Estimates from a network trained on simulations for possibly hypothetical materials (not calculations).

[ML-r2SCAN] calcium terbium selenide Ca2Tb2Se5 (No. 164), temperature: 300: direction-averaged phonon thermal conductivity of the isotopically pure crystal at 300 K from the Boltzmann transport equation with r2SCAN = 4.5 W/(m K)
[ML-r²SCAN+rVV10] silver magnesium indium selenide AgMg2InSe4 (No. 8), at 300 K: phonon thermal conductivity of the isotopically pure crystal = 1.18 W/(m K)
[ML-r²SCAN+rVV10] cesium beryllium phosphide CsBeP (No. 62), temperature: 300: direction-averaged phonon thermal conductivity of the isotopically pure crystal at 300 K from the Boltzmann transport equation with r2SCAN = 2.48 W/(m K)
[ML-r²SCAN+U] Ni2GeO4 (nickel germanate) (No. 74), at 300 K: phonon thermal conductivity of the isotopically pure crystal = 28.7 W/(m K)
[ML-r²SCAN+rVV10] thulium magnesium sulfide Tm2MgS4 (No. 227), at 300 K: phonon thermal conductivity of the isotopically pure crystal = 8.6 W/(m K)
[ML-r2SCAN] Sr8O7(O2) (No. 71), at 300 K: phonon thermal conductivity of the isotopically pure crystal = 4.4 W/(m K)
[ML-r2SCAN] BeSiSb2 (I-42d): direction-averaged phonon thermal conductivity of the isotopically pure crystal at 300 K from the Boltzmann transport equation with r2SCAN = 87 W/(m K)
[ML-r²SCAN+U] sodium palladium chromium fluoride Na2PdCrF7 (No. 74), at 300 K: phonon thermal conductivity of the isotopically pure crystal = 1.72 W/(m K)
[ML-r2SCAN] La4Cu3RhO12 (P21/c), temperature: 300: direction-averaged phonon thermal conductivity of the isotopically pure crystal at 300 K from the Boltzmann transport equation with r2SCAN = 3.4 W/(m K)
[ML-r²SCAN+U] La2YB3O9 (C2/c), at 300 K: phonon thermal conductivity of the isotopically pure crystal = 2.35 W/(m K)
[ML-r2SCAN] CeGeO4 (cerium(IV) germanate) (No. 141): direction-averaged phonon thermal conductivity of the isotopically pure crystal at 300 K from the Boltzmann transport equation with r2SCAN = 9.4 W/(m K)
[ML-r2SCAN] BaHf4(AsO4)6 (R-3), at 300 K: phonon thermal conductivity of the isotopically pure crystal = 0.97 W/(m K)
[ML-r²SCAN+rVV10] HfSeS (No. 14): direction-averaged phonon thermal conductivity of the isotopically pure crystal at 300 K from the Boltzmann transport equation with r2SCAN = 7.1 W/(m K)
[ML-r2SCAN] Ba2Mg2In3H17 (P-3m1), at 300 K: phonon thermal conductivity of the isotopically pure crystal = 1.58 W/(m K)
[ML-r2SCAN] Li8TaAs7O24 (No. 143), at 300 K: phonon thermal conductivity of the isotopically pure crystal = 4.3 W/(m K)
[ML-r2SCAN] Mg4Zn3Sb2O12 (No. 2): direction-averaged phonon thermal conductivity of the isotopically pure crystal at 300 K from the Boltzmann transport equation with r2SCAN = 7.7 W/(m K)
[ML-r²SCAN+rVV10] magnesium zinc arsenide MgZnAs2 (No. 29), at 300 K: phonon thermal conductivity of the isotopically pure crystal = 2.68 W/(m K)
[ML-r2SCAN] cesium radium arsenide CsRaAs (No. 216), temperature: 300: direction-averaged phonon thermal conductivity of the isotopically pure crystal at 300 K from the Boltzmann transport equation with r2SCAN = 1.21 W/(m K)
[ML-r²SCAN+rVV10] LaAl3Te6 (P21/m): direction-averaged phonon thermal conductivity of the isotopically pure crystal at 300 K from the Boltzmann transport equation with r2SCAN = 1.06 W/(m K)
[ML-r2SCAN] Zn3WO6 (P21/c): direction-averaged phonon thermal conductivity of the isotopically pure crystal at 300 K from the Boltzmann transport equation with r2SCAN = 1.95 W/(m K)
[ML-r²SCAN+rVV10] BiI2Br2 (No. 71): direction-averaged phonon thermal conductivity of the isotopically pure crystal at 300 K from the Boltzmann transport equation with r2SCAN = 0.53 W/(m K)
[ML-r2SCAN] Ga2SeS2 (No. 109), at 300 K: phonon thermal conductivity of the isotopically pure crystal = 4.5 W/(m K)
[ML-r²SCAN+rVV10] La2Te2S (Ibam), at 300 K: phonon thermal conductivity of the isotopically pure crystal = 1.66 W/(m K)
[ML-r²SCAN+rVV10] Cu2Al2Te3Se (No. 5), at 300 K: phonon thermal conductivity of the isotopically pure crystal = 8.7 W/(m K)